Estimates for ideal, clean interfaces

Task: estimate the ML-r2SCAN+rVV10 result for the cubic AuZn(110)/trigonal MgBe2N2(10-11) interface (remark: this method failed a lab check: work of separation).
Answer: work of separation 0.89 J/m²